Estimated by a model fitted to DFT

Q: What does estimated r2SCAN+rVV10 give for HfSi(001)/Nb3Au(110)?
A: The W_sep is 3.74 J m⁻².

Q: What does estimated r2SCAN+rVV10 give for TaB2(10-11)/FeNi3(111)?
A: The W_sep is 4.41 J m⁻².

Q: What does estimated r2SCAN+rVV10 give for SrN6(011)/Ag2SeO4(011)?
A: The W_sep is 0.79 J m⁻².

Task: estimate the estimated r2SCAN+rVV10 result for RbAgO(110)/GdNbO4(010).
Answer: W_sep 0.48 J m⁻²

Task: estimate the estimated r2SCAN+rVV10 result for Co(0001) on TaB(101) (CrB structure) (remark: this method has passed no lab check, and failed one on pairs that react).
Answer: W_sep 4 J m⁻²

Q: What does estimated r2SCAN+rVV10 give for TiN(001) on Ti-ended Ti2SnC(0001) (211 MAX structure) (remark: this method has passed no lab check, and failed one on pairs that react)?
A: The W_sep is 3.02 J m⁻².

Q: What does estimated r2SCAN+rVV10 give for RuAl(110)/Mo5Si3(110)?
A: The W_sep is 4.51 J m⁻².

Task: estimate the estimated r2SCAN+rVV10 result for AgMg(110) on MoSi-ended Mo3Si(001) (A15 structure) (remark: this method has passed no lab check, and failed one on pairs that react).
Answer: W_sep 2.51 J m⁻²

Task: estimate the estimated r2SCAN+rVV10 result for HfC(100)/trigonal GeO2(10-11) (remark: this method failed a lab check: work of separation).
Answer: W_sep 1.67 J m⁻²

Q: What does estimated r2SCAN+rVV10 give for AgLaOS(102)/GaSb(100)?
A: The W_sep is 0.8 J m⁻².

Q: What does estimated r2SCAN+rVV10 give for Si(111)/Ca3AsN(100)?
A: The W_sep is 1.35 J m⁻².

Q: What does estimated r2SCAN+rVV10 give for Co2Si(001)/Ta(110)?
A: The W_sep is 4.77 J m⁻².